Surrogate-model predictions

[ML-predicted r2SCAN+rVV10] hexagonal InN(0001)B grown on trigonal La₂O₃(0001): work of separation = 2.11 J/m²
[ML-predicted r2SCAN+rVV10] Cr(110)/Si-ended Mo₅Si₃(110) stack (remark: this method has passed no lab check, and failed one on pairs that react): work of separation = 3.86 J/m²
[ML-predicted r2SCAN+rVV10] orthorhombic BaPd(111) grown on orthorhombic ScGe(001): work of separation = 1.63 J/m²
[ML-predicted r2SCAN+rVV10] monoclinic Sr₂Ru₃O₁₀(101̄) grown on tetragonal SmSF(001) (remark: this method failed a lab check: work of separation): work of separation = 1.08 J/m²
[ML-predicted r2SCAN+rVV10] cubic Fe(110) grown on L12 NbIr₃(111): work of separation = 5.3 J/m²
[ML-predicted r2SCAN+rVV10] fcc Pt(110) grown on orthorhombic InPO₄(001) (remark: this method failed a lab check: work of separation): work of separation = 1.71 J/m²
[ML-predicted r2SCAN+rVV10] hexagonal Nd(0001) grown on bcc W(110): work of separation = 3.26 J/m²
[ML-predicted r2SCAN+rVV10] Mg(0001)/SrO(001) stack (remark: this method failed a lab check: a work of adhesion's change between two substrates): work of separation = 0.6 J/m²